PbU2S5 (P21/c) by ML-r2SCAN (remark: without LO-TO splitting) => maximum zone-center phonon frequency (no LO-TO splitting) 322 cm-1
GaSb0.3125As0.6875–GaSb0.9375As0.0625 heterointerface, coherently strained to (110)-oriented InP by ML-HSE06 + spin-orbit coupling (remark: this method failed a lab check) => conduction band step from GaAs0.6875Sb0.3125 to GaAs0.0625Sb0.9375 0.45 eV
HfW3C2 (P-6m2) by ML-r2SCAN => bulk modulus B 303 GPa
HfAlC (P63/mmc) by ML-r2SCAN => shear modulus G 130 GPa
O in the Au matrix (T = 400 K) by ML-r2SCAN => grain boundary segregation free energy -0.42 eV
Ti4Ir3Cu (Fmmm) by ML-r2SCAN => bulk modulus B 210 GPa
RuIrO5 (Cmcm), oxygen vacancy migration, ion charge: -2, path: the easiest by ML-r2SCAN+U on a learned potential's paths => migration energy barrier 1.57 eV
BaSrSb2Pd2 (Cmmm) by ML-HSE06 => predicted energy gap 0.00 eV